formula  space group  system  theory  remark  result
glassy zinc tin yttrium oxide (Zn0.6Sn0.28Y0.12O1.34)  -  -  ML-r2SCAN+rVV10  a learned potential made the glass  formation energy relative to the pure elements -1.92 eV/atom
Ca3Zn5  Cmcm  (100) surface  ML-r2SCAN  -  WF 3.03 eV
NaRhO2(0001) (R-3m) grown on MgO(100) (Fm-3m)  -  -  ML-r2SCAN+rVV10  this method failed a lab check  separation work 0.57 J m-2
cubic As2Te3  Ia-3  -  ML-r2SCAN and r2SCAN+rVV10  -  static dielectric constant κ 42.1
amorphous Mg58Fe29P13 oxide  -  -  ML-r2SCAN+rVV10  a learned potential made the glass  Young modulus 106 GPa
tetragonal AlBaZr4N6  I4/mmm  -  ML-r2SCAN  -  ρ(300 K) 43.7 μΩ·cm
tetragonal Y2Ni3RuGa4  P-4m2  -  ML-r2SCAN  -  estimated band gap 0.00 eV
glassy lanthanum germanium aluminum oxide (La0.48Ge0.26Al0.26O1.63)  -  -  an ML model of a learned potential  -  density ρ 4.91 g/cm^3
tetragonal TmFe2Si2  I4/mmm  (Fe_Si + Si_Fe) defect complex, charge: 0  ML-r2SCAN  -  energy required to interchange two atoms on nearby lattice sites 2.39 eV
triclinic ScInBr6  P-1  -  ML-HSE06  -  estimated band gap 3.47 eV
triclinic Mn2AlBSe4  P1  -  ML-r2SCAN  -  high-frequency dielectric constant 6.95
tetragonal Hf2TlF9  P4mm  -  ML-r2SCAN  -  electron effective mass m* 1.26 m0
tetragonal SrEuGe2N4  I-4  Al substituting for Eu  ML-r2SCAN with HSE06 band edges  further charges may be stable  (+/0) level relative to the valence band maximum 1.55 eV
hexagonal Cu3Al3Rh  P63/m  -  ML-r2SCAN  -  estimated band gap 0.00 eV
ErCoAgSeS2  P-1  -  ML-r2SCAN  without LO-TO splitting  top zone-centre optical mode 329 1/cm
junction between β-(InxGa1−x)2O3 (x = 0.125) and β-Al0.25In0.25Ga1.5O3, strained to β-Al0.25In0.25Ga1.5O3 (010)  -  -  an ML model of a dielectric-dependent hybrid + SOC  this method failed a lab check  valence band offset Ev(first layer) − Ev(second layer) -0.05 eV
1L-PtTe2 on an In(101) electrode  -  -  ML-r2SCAN+rVV10  -  rigid work of separation 0.57 J m-2
Ta3W on amorphous HfSiO4  -  -  ML-r2SCAN  a learned potential made the glass; this method failed a lab check  gate electrode EWF 4.15 eV
Ta5Ge3B  P63/mcm  (0001) surface  ML-r2SCAN  -  WF 3.82 eV
orthorhombic Ba2La2Se5  Cmcm  -  ML-HSE06  -  high-frequency dielectric constant 5.70
glassy SrSiTiON (21.3 at.% Sr, 19.6 at.% Si, 1.7 at.% Ti, 44.2 at.% O and 13.2 at.% N)  -  -  an ML model of a learned potential  -  density ρ 3.72 g/cm^3
Y3Sc6Ti7Se24  C2/m  -  ML-r2SCANh  -  estimated band gap 0.87 eV
monoclinic B13H19PO4S  P21  -  ML-r2SCAN+rVV10  -  estimated band gap 4.20 eV
HoRh(100) (Pm-3m) grown on Si(100) (Fd-3m)  -  -  ML-r2SCAN+rVV10  this method failed a lab check  separation work 4.13 J m-2